These calculated values have been blurred a little, so none is exact

approximate HSE06 run on zincblende GeSi [F-43m, cubic], nearest-neighbor v_Si–B_Si pair, an ordered alloy (remark: B_Si–v_Si(+1) can rearrange into a lower defect; B_Si–v_Si can rearrange into a lower defect) finished: (1+/0) CTL above the VBM = -0.13 eV